# Properties predicted by machine learning for possibly hypothetical materials (not calculations)

Q: What does ML-r2SCAN+rVV10 give for ZrFe3 in P2_1/m, monoclinic?
A: The smallest intraband plasma frequency is 2.8 eV.

Task: estimate the ML-r2SCAN+rVV10 result for BaLaPt in R-3m, rhombohedral.
Answer: smallest intraband plasma frequency 2.6 eV

Q: What does ML-r²SCAN give for Sr2TiPd3Sb4 in P-4m2, tetragonal?
A: The smallest intraband plasma frequency is 0.7 eV.

Q: What does ML-r²SCAN give for Sr4Zn6Co5N45 in P1?
A: The smallest intraband plasma frequency is 0.2 eV.

Task: estimate the ML-r²SCAN result for Au8ZnIn2 in Immm, orthorhombic.
Answer: smallest intraband plasma frequency 6.2 eV

Q: What does ML-r²SCAN give for Y4Al2Ni5Sn4Pt2 in P-3m1, trigonal?
A: The smallest intraband plasma frequency is 2.8 eV.

Task: estimate the ML-r²SCAN result for La2MgGa3 in Fmmm.
Answer: smallest intraband plasma frequency 2.2 eV

Q: What does ML-r²SCAN give for TaNbO3 in P21/m?
A: The smallest intraband plasma frequency is 1.2 eV.

Task: estimate the ML-r²SCAN result for CaHf3Pd4 in R-3m.
Answer: smallest intraband plasma frequency 2.9 eV

Task: estimate the ML-r²SCAN result for Nb6V2TeSe8S3 in Pmmm.
Answer: smallest intraband plasma frequency 0.4 eV

Task: estimate the ML-r²SCAN result for Rh3In5 in Cmmm.
Answer: smallest intraband plasma frequency 3.9 eV

Task: estimate the ML-r²SCAN result for Y2Al12Ga5Ge2Pt8 in P2/m, monoclinic.
Answer: smallest intraband plasma frequency 2.7 eV

Task: estimate the ML-r²SCAN result for NiSb4S8 in P6_3/mmc, hexagonal.
Answer: smallest intraband plasma frequency 0.7 eV

Q: What does ML-r²SCAN give for Co2CuSnGe in Pmma, orthorhombic?
A: The smallest intraband plasma frequency is 2.9 eV.

Task: estimate the ML-r²SCAN result for Os2Rh4Pt3 in C2/m.
Answer: smallest intraband plasma frequency 4.8 eV

Task: estimate the ML-r²SCAN result for Mg5Mn5Si6 in Amm2, orthorhombic.
Answer: smallest intraband plasma frequency 1.5 eV

Q: What does ML-r²SCAN give for Pt2CuGa in R3m?
A: The smallest intraband plasma frequency is 5.5 eV.

Task: estimate the ML-r²SCAN result for EuHf3N5 in Cmcm, orthorhombic.
Answer: smallest intraband plasma frequency 0.6 eV

Task: estimate the ML-r²SCAN result for V4SnIr5 in P4/mmm, tetragonal.
Answer: smallest intraband plasma frequency 3.3 eV

Task: estimate the ML-r2SCAN+rVV10 result for Ge5Bi3S in P6_3/mcm, hexagonal.
Answer: smallest intraband plasma frequency 2.6 eV

Task: estimate the ML-r²SCAN result for CuNi2O4 in P-1, triclinic.
Answer: smallest intraband plasma frequency 1.0 eV

Task: estimate the ML-r²SCAN result for BaGa2CuSn3Au in I-4m2, tetragonal.
Answer: smallest intraband plasma frequency 3.1 eV

Task: estimate the ML-r²SCAN result for ordered Ni3Sn0.75Si0.25 in P4/mmm, tetragonal.
Answer: smallest intraband plasma frequency 1.5 eV

Q: What does ML-r²SCAN give for Pt4GeSe in C2/c, monoclinic?
A: The smallest intraband plasma frequency is 2.6 eV.

Task: estimate the ML-r2SCAN+rVV10 result for Pt3Pb2Se2 in R-3m, rhombohedral.
Answer: smallest intraband plasma frequency 2.1 eV

Task: estimate the ML-r2SCAN+rVV10 result for Al4As3Se in I-42m, tetragonal.
Answer: smallest intraband plasma frequency 3.1 eV

Q: What does ML-r²SCAN give for La26Mg5GaAg6Sn in Cm, monoclinic?
A: The smallest intraband plasma frequency is 1.3 eV.

Q: What does ML-r²SCAN give for CaLa2In2 in P4/mbm?
A: The smallest intraband plasma frequency is 1.8 eV.

Q: What does ML-r²SCAN give for ordered Sr0.25Ca0.75Zn2 in P3m1, trigonal?
A: The smallest intraband plasma frequency is 3.9 eV.

Task: estimate the ML-r²SCAN result for Cu4Sn2IrPd3Au3 in I-4m2, tetragonal.
Answer: smallest intraband plasma frequency 4.4 eV

Q: What does ML-r²SCAN give for PdCrB3 in Cmcm, orthorhombic?
A: The smallest intraband plasma frequency is 1.8 eV.

Q: What does ML-r²SCAN give for GaFe2As4Rh in Amm2, orthorhombic?
A: The smallest intraband plasma frequency is 1.4 eV.